Formula	Symmetry	Theory	Remark	Result
trigonal ZrMo2O8	P-31c, #163	ML-r2SCAN+rVV10	-	formation energy from the elements -2.55 eV per atom
Ba5GaNi19O40	P-3m1	ML-DFT-r2SCAN	-	K_0 103 GPa
ScMgOP	Pca2_1, #29	ML-DFT-r2SCAN	-	hole effective mass 0.59 m_e
NaAu	Fm-3m	ML-r2SCANh	without LO-TO splitting	ω_max(Γ) 145 cm⁻¹
LiLuTe2	P3m1, #156	ML-DFT-r2SCAN	-	hole effective mass 0.55 m_e
Cu alloyed with Au (T = 800 K)	-	ML-DFT-r2SCAN	-	grain boundary segregation free energy -0.32 eV
amorphous Al-doped CaO (16 cation % Al)	-	ML-r2SCAN with HSE06's shift	a learned potential made the glass; this method failed a lab check	predicted E_g (Tauc) 4.59 eV
P63/mmc Nb2GaC(0001) on Fm-3m SrCl2(111)	-	ML-r2SCAN+rVV10	this method failed a lab check	ideal work of separation (W_sep) 0.79 J/m2
SnTa2O6	I-4, #82	ML-DFT-r2SCAN	-	predicted E_gap 2.55 eV
Rb3InCu8Mo3Se12(1 0 4)	I4mm, #107	ML-DFT-r2SCAN	-	surface energy 0.24 J/m2
Mg4U2Fe3Ni2Pd	Cmmm, #65	ML-DFT-r2SCAN	-	bare plasma frequency ω_pl 2.57 eV
K3Ag2FeCl9	C2/m, #12	ML-r2SCAN+rVV10	-	formation energy from the elements -1.45 eV per atom
Mo3Sn on amorphous ZrO2 with 7 O/nm² between them	-	ML-DFT-r2SCAN	a learned potential made the glass; this method failed a lab check	Φ_m,eff 4.61 eV
KRhGeSeS3(11-20)	R-3, #148	ML-DFT-r2SCAN	-	surface energy 0.43 J/m2
PbZr0.25Ge0.75O3/KTa0.5Nb0.5O3 heterojunction (substrate: CaHf0.75Ge0.25O3(001))	-	an ML model of a dielectric-dependent hybrid with spin–orbit coupling	this method failed a lab check	valence band step from KTa0.5Nb0.5O3 to PbZr0.25Ge0.75O3 0.82 eV